tetragonal zinc manganese oxide ZnMn2O4 [I4_1/a, tetragonal]; ML-r²SCAN+U shifted to the HSE06 gap; lowest photon energy with direct absorption coefficient α_dir ≥ 1 μm⁻¹: 2.78 eV
Rb2ZnO2 [Ibam]; ML-r²SCAN+rVV10 shifted to the HSE06 gap; lowest photon energy with direct absorption coefficient α_dir ≥ 1 μm⁻¹: 3.74 eV
tetragonal barium chromium titanium oxide Ba2CrTiO6 [I4/mmm, tetragonal]; ML-r²SCAN+U shifted to the HSE06 gap; lowest photon energy with direct absorption coefficient α_dir ≥ 1 μm⁻¹: 2.27 eV
trigonal francium uranium vanadium oxide FrUV2O8 [P-3m1, trigonal]; ML-r²SCAN+U shifted to the HSE06 gap; lowest photon energy with direct absorption coefficient α_dir ≥ 1 μm⁻¹: 4.35 eV
rhombohedral barium zirconium fluoride BaZrF6 [R-3, rhombohedral]; ML-r²SCAN+U shifted to the HSE06 gap; lowest photon energy with direct absorption coefficient α_dir ≥ 1 μm⁻¹: 9.06 eV
orthorhombic Cu2As8Te3Br2 [Pbcm, orthorhombic]; ML-r²SCAN+rVV10 shifted to the HSE06 gap; lowest photon energy with direct absorption coefficient α_dir ≥ 1 μm⁻¹: 1.65 eV
orthorhombic bismuth chromium tantalum oxide BiCr2TaO8 [Cmmm, orthorhombic]; ML-r²SCAN+U shifted to the HSE06 gap; lowest photon energy with direct absorption coefficient α_dir ≥ 1 μm⁻¹: 2.11 eV
tetragonal AgI3O8 [P-4, tetragonal]; ML-r²SCAN shifted to the HSE06 gap; lowest photon energy with direct absorption coefficient α_dir ≥ 1 μm⁻¹: 4.07 eV
orthorhombic Cs4H2ClF [C222_1, orthorhombic]; ML-r²SCAN+rVV10 shifted to the HSE06 gap; lowest photon energy with direct absorption coefficient α_dir ≥ 1 μm⁻¹: 4.44 eV
monoclinic N2H6Cl4SeSn [P2_1/c, monoclinic]; ML-r²SCAN+rVV10 shifted to the HSE06 gap; lowest photon energy with direct absorption coefficient α_dir ≥ 1 μm⁻¹: 3.70 eV
CaY3As3PdS15 [I-42d]; ML-r²SCAN+rVV10 shifted to the HSE06 gap; lowest photon energy with direct absorption coefficient α_dir ≥ 1 μm⁻¹: 2.25 eV
trigonal barium chromium rhenium oxide BaCr3Re2O17 [P-3m1, trigonal]; ML-r²SCAN+rVV10 shifted to the HSE06 gap; lowest photon energy with direct absorption coefficient α_dir ≥ 1 μm⁻¹: 3.69 eV
tetragonal Sc2YbO4I [P4/mmm, tetragonal]; ML-r²SCAN shifted to the HSE06 gap; lowest photon energy with direct absorption coefficient α_dir ≥ 1 μm⁻¹: 2.92 eV
orthorhombic radium silver tin sulfide RaAg2SnS5 [I222, orthorhombic]; ML-r²SCAN shifted to the HSE06 gap; lowest photon energy with direct absorption coefficient α_dir ≥ 1 μm⁻¹: 1.71 eV
CeLu2O5 [P-1]; ML-r²SCAN+U shifted to the HSE06 gap; lowest photon energy with direct absorption coefficient α_dir ≥ 1 μm⁻¹: 3.83 eV
tetragonal calcium aluminum telluride CaAl2Te4 [I422, tetragonal]; ML-r²SCAN+rVV10 shifted to the HSE06 gap; lowest photon energy with direct absorption coefficient α_dir ≥ 1 μm⁻¹: 2.99 eV
triclinic copper calcium fluoride CuCaF5 [P-1, triclinic]; ML-r²SCAN shifted to the HSE06 gap; lowest photon energy with direct absorption coefficient α_dir ≥ 1 μm⁻¹: 3.46 eV
tetragonal silver aluminum selenide AgAl5Se8 [P-42m, tetragonal]; ML-r²SCAN+rVV10 shifted to the HSE06 gap; lowest photon energy with direct absorption coefficient α_dir ≥ 1 μm⁻¹: 2.83 eV
rhombohedral rubidium zinc nickel fluoride Rb12Zn3NiF20 [R3c, rhombohedral]; ML-r²SCAN+U shifted to the HSE06 gap; lowest photon energy with direct absorption coefficient α_dir ≥ 1 μm⁻¹: 7.26 eV
trigonal CaCoO2H2Br2 [P3m1, trigonal]; ML-r²SCAN shifted to the HSE06 gap; lowest photon energy with direct absorption coefficient α_dir ≥ 1 μm⁻¹: 4.45 eV
triclinic C38H8F20Mo2Ag2O8 [P-1, triclinic]; ML-r²SCAN+rVV10 shifted to the HSE06 gap; lowest photon energy with direct absorption coefficient α_dir ≥ 1 μm⁻¹: 2.42 eV
tetragonal zinc cadmium tin oxide Zn3Cd3SnO8 [I-4, tetragonal]; ML-r²SCAN shifted to the HSE06 gap; lowest photon energy with direct absorption coefficient α_dir ≥ 1 μm⁻¹: 1.86 eV
monoclinic Zn2AsPO7 [C2/c, monoclinic]; ML-r²SCAN shifted to the HSE06 gap; lowest photon energy with direct absorption coefficient α_dir ≥ 1 μm⁻¹: 5.58 eV
CaCoMnO4 [P4122]; ML-r²SCAN+U shifted to the HSE06 gap; lowest photon energy with direct absorption coefficient α_dir ≥ 1 μm⁻¹: 2.88 eV
cubic strontium gallium ruthenium oxide Sr2GaRuO6 [Fm-3m, cubic]; ML-r²SCAN shifted to the HSE06 gap; lowest photon energy with direct absorption coefficient α_dir ≥ 1 μm⁻¹: 2.76 eV
monoclinic thallium plutonium fluoride Tl2PuF7 [C2/c, monoclinic]; ML-r²SCAN shifted to the HSE06 gap; lowest photon energy with direct absorption coefficient α_dir ≥ 1 μm⁻¹: 2.57 eV
trigonal calcium titanium tungsten oxide CaTiWO6 [P-31c, trigonal]; ML-r²SCAN shifted to the HSE06 gap; lowest photon energy with direct absorption coefficient α_dir ≥ 1 μm⁻¹: 4.82 eV
orthorhombic N8H5LiO4 [Pca2_1, orthorhombic]; ML-r²SCAN+rVV10 shifted to the HSE06 gap; lowest photon energy with direct absorption coefficient α_dir ≥ 1 μm⁻¹: 4.71 eV
monoclinic CsBiNO3Cl3 [P2_1/c, monoclinic]; ML-r²SCAN shifted to the HSE06 gap; lowest photon energy with direct absorption coefficient α_dir ≥ 1 μm⁻¹: 4.65 eV
Li2YBiS4 [P1]; ML-r²SCAN shifted to the HSE06 gap; lowest photon energy with direct absorption coefficient α_dir ≥ 1 μm⁻¹: 2.91 eV
monoclinic rubidium mercury iridium chloride RbHgIrCl6 [Pm, monoclinic]; ML-r²SCAN+rVV10 shifted to the HSE06 gap; lowest photon energy with direct absorption coefficient α_dir ≥ 1 μm⁻¹: 3.30 eV
monoclinic calcium gallium arsenide Ca3Ga2As4 [C2/c, monoclinic]; ML-r²SCAN shifted to the HSE06 gap; lowest photon energy with direct absorption coefficient α_dir ≥ 1 μm⁻¹: 1.85 eV